Machine-learning estimates, not calculations

The first-neighbour pair formed by the O-on-Si substitution and substitutional Cl on the C site in 4H-SiC was studied in surrogate HSE06, where its E_B (neutral) equals 4.38 eV.

The nearest-neighbour pair of one Cl atom in an interstitial position and the Mo-on-In substitution in bixbyite In2O3 was studied in ML-predicted HSE06, where its binding energy (positive if they attract) (between neutral defects) equals 0.12 eV.

Si on the Ti site beside a Ga atom occupying an O site in anatase TiO2 was studied in ML-predicted HSE06, where its binding energy (attraction positive) for Ga_O(+1) + Si_Ti(0) → Ga_O–Si_Ti(+1) equals 1 eV.

The Cu interstitial in the first coordination shell of B on the Si sublattice in alpha-quartz SiO2 in P3221 was studied in surrogate HSE06, where its binding energy at E_F = the valence band's top equals 0.88 eV.

Within ML-HSE06, a complex of Ge in place of one Ga atom and a vacancy on the Sb site in zinc-blende GaSb (remark: shallow levels aren't counted) is found to have a 0/-1 level, VBM-referenced of 0.62 eV.

Sc on the Zn sublattice in the first coordination shell of the Al-on-Ga substitution in InGaZnO4 in P2/m (an ordered alloy) was studied in ML-HSE06, where its binding energy of the neutral pair equals 0.04 eV.

Within surrogate HSE06, the Sn_B substitutional defect paired with a single As atom replacing N at nearest-neighbour distance in bulk hexagonal BN (remark: shallow levels aren't counted) is found to have a location of ε(+1/0) above the valence band edge of 3 eV.

The nearest-neighbour pair of the Hf monovacancy and W at a site normally held by Hf in HfO2 in Pca21 was studied in surrogate HSE06, where its binding energy of the neutral pair equals 4.12 eV.

Within surrogate r2SCAN, Ti atom at an interstitial site with charge 0 in ZrO2 in P21/c (monoclinic) is found to have a kinetic barrier to long-range diffusion of 2.58 eV.

W interstitial [+4] in InGaAs2 in P-4m2 (ordered zinc-blende) was studied in surrogate r2SCAN, where its activation energy for migration equals 1.28 eV.

Within ML-estimated HSE06, the As_Ce substitutional defect immediately neighbouring Cu at a site normally held by Ce in ceria (CeO2) is found to have a binding energy (attraction positive) for As_Ce(+1) + Cu_Ce(+1) → As_Ce–Cu_Ce(+2) of 0.71 eV.

Within ML-predicted HSE06, an interstitial Cu atom with the V_Ge defect as its nearest neighbour in rutile GeO2 in P42/mnm (remark: shallow levels aren't counted) is found to have a CBM-referenced depth of ε(-1/-2) of 1.21 eV.

Within estimated HSE06, the O_Al-Ni_i pair in theta-Al2O3 in C2/m is found to have a fixed-charge binding energy (q = 0) of 3.1 eV.

Within ML-predicted HSE06, the Be_Sc-Nb_Sc pair in bixbyite Sc2O3 is found to have a binding energy (positive if they attract) (Fermi level at mid-gap) of 0.91 eV.

Within ML-estimated HSE06, interstitial Hf diffusion in Ge in Fd-3m (diamond-cubic, charge +1) is found to have a migration barrier of 1.94 eV.

The V_Ga-Li_i complex in β-Ga2O3 was studied in ML-HSE06 (remark: shallow levels aren't counted), where its transition level above valence band (+1/0) equals 1.19 eV.

A nearest-neighbor pair of a Cr atom at an interstitial site and Te replacing a Si atom in silicon was studied in estimated HSE06, where its binding energy (positive if they attract) (Te_Si(0) + Cr_i(0) → Te_Si–Cr_i(0)) equals 0.75 eV.

The 1NN complex of the Ni-on-Zn substitution with the C_i defect in wurtzite ZnO was studied in ML-predicted HSE06, where its fixed-charge binding energy (q = 0) equals 0.58 eV.

N on interstitial sites with charge +2 in AlAs (zinc-blende) was studied in ML-estimated r2SCAN, where its long-range migration barrier equals 1.48 eV.

Within surrogate HSE06, a vacancy of Ge next to interstitial Si in zinc-blende SiGe (an ordered alloy) is found to have a complex binding energy, v_Ge(-2) + Si_i(0) → v_Ge–Si_i(-2) of 3.45 eV.

A vacancy on the Ga site beside W substituting for Ga in cubic GaAs was studied in ML-predicted HSE06, where its neutral-state association energy equals 2.48 eV.

Within surrogate HSE06, substitutional Ga on the C site directly beside Sn at a site normally held by C in diamond (C) is found to have a binding energy (attraction positive) for Ga_C(-1) + Sn_C(0) → Ga_C–Sn_C(-1) of -2.42 eV.

The Se_O-V_Sn pair in cassiterite (SnO2) was studied in surrogate HSE06 (remark: shallow levels aren't counted), where its transition level above valence band (+1/0) equals 1.97 eV.

The first-neighbour pair formed by Hf occupying one O site and the Zn-on-Si substitution in HfSiO4 in I41/amd was studied in estimated HSE06 (remark: shallow levels aren't counted), where its location of ε(-1/-2) above the valence band edge equals 5.31 eV.

The Y_Ga-N_i complex in wurtzite GaN in P63mc was studied in ML-estimated HSE06, where its fixed-charge binding energy (q = +1) equals 0.03 eV.

Ge on La's site next to interstitial Be in hexagonal La2O3 was studied in ML-HSE06 (remark: shallow levels aren't counted), where its transition level above valence band (-1/-3) equals 4.47 eV.

The N_O-V_N complex in Si2N2O in Cmc21 was studied in ML-estimated HSE06, where its binding energy (Fermi level at the conduction band's bottom) equals -0.75 eV.

Na on La's site next to Zn on Al's site in rhombohedral LaAlO3 in R-3c was studied in ML-HSE06 (remark: shallow levels aren't counted), where its ε(-1/-2) referenced to the valence band edge equals 0.89 eV.

Within estimated r2SCAN, vanadium hopping between interstitial positions in CaF₂ in Fm-3m, no. 225 (fluorite-type, 1+ charge state) is found to have a migration barrier of 1.62 eV.

Within surrogate r2SCAN, Ca migration by the interstitial mechanism in HfZrO4 in Pc (ordered ferroelectric, charge +2) is found to have an activation energy for migration of 2.17 eV.

Within estimated HSE06, substitutional Se on the S sublattice beside F replacing a S atom in bulk 2H-MoS2 (remark: shallow levels aren't counted) is found to have a transition level above valence band (0/-1) of 1.31 eV.

Within estimated r2SCAN, ruthenium migration by the interstitial mechanism in BeO in P63mc (wurtzite, charge +1) is found to have a long-range migration barrier of 1.61 eV.